Q: What does ML-r²SCAN give for Ba1 Pd1 Zn4 (Imm2)?
A: The shear modulus is 16.8 GPa.